Values estimated by a neural network for real and hypothetical materials

Q: What does ML-r2SCAN+rVV10 give for the (130) facet of BMg2O6P (Cmcm, orthorhombic)?
A: The ionisation energy is 6.60 eV.

Q: What does ML-HSE06 give for La2MgS4 (Pnma, orthorhombic)?
A: The electronic dielectric constant is 4.77.

Q: What does ML-r2SCAN+rVV10 give for the (001) facet of Au2SbPSe2 (P21, monoclinic)?
A: The ionisation energy is 5.36 eV.

Task: estimate the ML-r2SCAN with HSE06's shift result for a-Sr48.5Ba1.5O50 (remark: a learned potential made the glass; this method failed a lab check).
Answer: estimated E_Tauc 3.53 eV

Q: What does ML-HSE06 give for a B_N center in Ba8B5N10I (Imma, orthorhombic) (remark: further charges may be stable)?
A: The (0/−1) thermodynamic transition level above the valence band edge is 2.10 eV.

Task: estimate the ML-HSE06 result for CaSr2F6 (P-3m1, trigonal).
Answer: electronic dielectric constant 2.22

Q: What does ML-r2SCAN+rVV10 give for Ba3MgNb2O9 (10-12) (P-3m1) deposited on GeO2 (100) (P42/mnm), coincidence cell 3 (remark: this method failed a lab check)?
A: The work per unit area to separate the interface into two free surfaces is 1.25 J/m².

Q: What does ML-r2SCAN+rVV10 with HSE06 band edges give for a film of NaLuS2 (10-14) (R-3m) on Cu2O (110) (Pn-3m)?
A: The valence band step from Cu2O to NaLuS2 is -0.84 eV.

Q: What does ML-r2SCAN give for amorphous Fe79B15Si6 (remark: a learned potential made the glass)?
A: The energy of formation ΔEf is 0.01 eV per atom.

Task: estimate the ML-HSE06 result for amorphous Si83Ta17 oxide (remark: a learned potential made the glass).
Answer: estimated band gap including tail states 5.60 eV

Q: What does ML-r2SCAN+rVV10 give for Cd12Te4SeS7 (C2/c, monoclinic)?
A: The mh* is 0.74 m0.

Q: What does ML-r2SCAN give for Fe in Ir at 550 K?
A: The free energy change per solute atom on segregation from the bulk to grain boundaries is -0.16 eV.

Q: What does an ML model of a learned potential give for amorphous As11Sb23Si6Te40S20?
A: The volumetric mass density is 4.91 g/cm^3.

Task: estimate the ML-HSE06 + spin-orbit coupling result for GaAs/In0.6875Al0.125Ga0.1875As on InP(001) (remark: this method failed a lab check).
Answer: conduction band step from GaAs to In0.6875Al0.125Ga0.1875As -0.18 eV

Q: What does ML-r2SCAN+rVV10 with HSE06 band edges give for BiVO4 (11-1) (C2/c) covered by W (100) (Im-3m) (remark: this method failed a lab check)?
A: The Schottky barrier height for electrons is 0.33 eV.

Task: estimate the ML-r2SCAN result for GaSiHSe (R-3, rhombohedral).
Answer: average electron effective mass 0.51 m0

Task: estimate the ML-r2SCAN+rVV10 result for ScMnZnP3S7 (P-1).
Answer: B0 31.7 GPa

Q: What does ML-r2SCAN give for Sn at infinite dilution in α-Cr?
A: The solution enthalpy referenced to the pure solute element is 1.06 eV.

Task: estimate the ML-r2SCAN result for amorphous FeTaSiB alloy (atomic ratio Fe:Ta:Si:B = 59:14:8:19) (remark: a learned potential made the glass).
Answer: volumetric mass density 9.10 g/cm^3

Q: What does ML-HSE06 give for NaAuO2 (Fd-3m)?
A: The estimated energy gap is 3.00 eV.

Q: What does ML-r2SCAN give for Li8CO6 (P63cm, hexagonal)?
A: The average lattice thermal conductivity κL at 300 K without isotope scattering (Boltzmann transport equation, r2SCAN) is 6.3 W/(m·K).

Q: What does ML-r2SCAN give for the (101) surface of NiPd (P4/mmm)?
A: The r²SCAN adsorption energy of H is -0.49 eV.

Q: What does an ML model of a dielectric-dependent hybrid + spin-orbit coupling give for the SrSnO3/PbTi0.5Ge0.5O3 heterojunction, coherently strained to (001)-oriented KSbO3 (remark: this method failed a lab check)?
A: The conduction band step from SrSnO3 to PbTi0.5Ge0.5O3 is 0.20 eV.

Q: What does ML-r2SCAN with HSE06's shift give for a-Si21.4B10.4Bi3.9O64.3 (remark: a learned potential made the glass; this method failed a lab check)?
A: The estimated E_Tauc is 5.44 eV.